Ag2Zn2Mg in P4/mbm / ML-r2SCAN / heat of formation: -0.06 eV atom⁻¹
Zn₁₃Ni₃B₂ in #55 / ML-r2SCAN / bulk modulus K: 122 GPa
InBe₂LiSe₄ in #121 / ML-r2SCAN / electronic contribution to the dielectric constant: 5.74
HgFr₁₄I₈F₈ in #72 / ML-r²SCAN+rVV10 / effective mass of a hole (m*_h): 4.8 m_e
C₄H₁₀I₃NOPb in #19 / ML-r2SCAN / ε_elec from r2SCAN: 3.78
Li4La4Al9Zn3 in Amm2, Al and Li on each other's sites, charge: 0 / ML-r2SCAN / formation energy of a close antisite pair: 0.43 eV
AgErO₂ in #166 / ML-r2SCAN / direction-averaged phonon thermal conductivity of the isotopically pure crystal at 300 K from the Boltzmann transport equation with r2SCAN: 14.0 W/m·K
BiOsIr in #198 / ML-r2SCAN / predicted electronic band gap: 0.00 eV
Sr4As2Te in Cc, neutral Te vacancy, Te-rich / ML-r²SCAN+rVV10 / defect formation energy: 4.58 eV
Lu₄Te₅ in #194 / ML-r2SCAN / mean linear CTE at 300 K: 12.8 ppm/°C
ZrNi on AlGaN2(0001) / ML-r2SCAN / interface energy E_int: -0.21 J/m2
Pt₆CoMgO₁₂ in #47 / ML-r²SCAN+U / predicted electronic band gap: 0.33 eV
CaSiO₃ in #150 / ML-r2SCAN (remark: without LO-TO splitting) / highest-frequency Γ mode without LO–TO splitting: 1048 1/cm
interface of GaAsSb (Sb content 93.75%) with In₀.₈₇₅Ga₀.₁₂₅As₀.₈₁₂₅Sb₀.₁₈₇₅, (001) orientation, at the in-plane lattice constant of GaSb / ML-HSE06 + SOC (remark: this method failed a lab check) / conduction band offset (second layer relative to the first layer): -0.75 eV
Eu₄OI₆ in #186, (112̄0) surface plane, from the bulk band edges / ML-HSE06 / ionization potential (IP): 4.84 eV
amorphous Cu₂AuLa alloy / ML-r2SCAN (remark: a learned potential made the glass) / formation energy relative to the pure elements: -0.33 eV atom⁻¹
Pd2Te3Se in P63mc, Te migration by the interstitial mechanism, path: the easiest / ML-r²SCAN on a learned potential's paths / migration energy: 0.27 eV
Pt₂Te₃/GaAs(001) / ML-r²SCAN with HSE06 band edges (remark: this method failed a lab check) / n-type SBH: 0.93 eV
CdSi₂O₅ in #55, neutral missing O atom, O-rich / ML-r2SCAN / defect formation energy: 5.14 eV
ML MoSi₂N₄ contacted by 1T-TaS₂ / ML-r²SCAN+rVV10 / energy per unit area to separate the interface into unrelaxed slabs: 0.31 J/m2
Cu2MnSnTe2S2 in C2, (20-1) surface / ML-r2SCAN / ionization potential (IP): 5.16 eV
Sn₃CaCs₅IBr₁₂ in #166 / ML-HSE06 / electronic contribution to the dielectric constant: 3.70
Ti₃O(0001)/ZnV₂O₆(101̄) stack / ML-r²SCAN+rVV10 (remark: this method failed a lab check) / W_sep: 4.23 J/m2
In in I4/mmm, dilute Zr solute / ML-r2SCAN / solution energy relative to the elemental solute: -0.50 eV